a-SiO<sub>2</sub>/a-HfO<sub>2</sub> (Mo oxide layer, 10.9×10¹⁴ cations cm⁻²) was studied in ML-r²SCAN (remark: a learned potential made the glass; this method failed a lab check; the HfO2 is largely crystalline), where its V<sub>t</sub> shift equals -0.245 V.
Y<sub>0.84</sub>Pb<sub>0.16</sub>O<sub>x</sub> glass was studied in ML-r2SCAN+rVV10 (remark: a learned potential made the glass), where its formation energy per atom (E<sub>form</sub>) equals -3.44 eV per atom.
an amorphous SiO<sub>2</sub>/HfO<sub>2</sub> stack with an oxide layer whose cations are 75% silver and 25% technetium was studied in ML-r²SCAN (remark: a learned potential made the glass; this method failed a lab check; the HfO2 is largely crystalline), where its V<sub>t</sub> shift equals -0.767 V.
Within ML-PBE0, Sr<sub>2</sub>I<sub>3</sub>F<sub>13</sub> (P-1, No. 2) is found to have a static relative permittivity of 7.5.